Machine-learning estimates, not calculations

SiC, mobile interstitial Au in the -1 charge state, 3C | ML-estimated HSE06 | migration barrier: 1.83 eV